Q: What does ML-r²SCAN give for a Co$_{3}$Zr electrode on a-ZrO$_{2}$ (remark: a learned potential made the glass; this method failed a lab check)?
A: The Φ$_{m}$,eff is 3.96 eV.